These calculated values have been blurred a little, so none is exact

* monoclinic HfO2 [P21/c], nearest-neighbour configuration of interstitial Cu and substitutional Y on the Hf site: approximate HSE06 0/-2 level relative to the VBM 5.57 eV
* HfZrO4 [Pc], hydrogen interstitial beside a hafnium vacancy, an ordered alloy: approximate HSE06 position of the -1/-3 level above the VBM 1.16 eV
* monoclinic Ga2O3, N at a site normally held by O immediately neighbouring a single Zr atom replacing Ga: approximate HSE06 (remark: N_O–Zr_Ga(+5) may not be converged; the host may rearrange around N_O–Zr_Ga(+5)) transition level above valence band (+5/+2) 1.04 eV
* β-Si3N4, P_Si substitutional defect paired with the N monovacancy at nearest-neighbour distance: approximate HSE06 (remark: P_Si–v_N can rearrange into a lower defect) position of the 0/-3 level above the VBM 4.1 eV
* HfSiO4 [I41/amd], N substituting for O: approximate HSE06 E(+2/+1) − E_VBM 1.31 eV
* wurtzite AlN, Sc substituting for Al beside C substituting for N: approximate HSE06 transition level above valence band (0/-1) 1.91 eV
* zinc-blende GaAs, Mg-on-Ga substitution immediately neighbouring a single Ga vacancy: approximate HSE06 (remark: Mg_Ga–v_Ga can rearrange into a lower defect) position of the -2/-3 level above the VBM 0.69 eV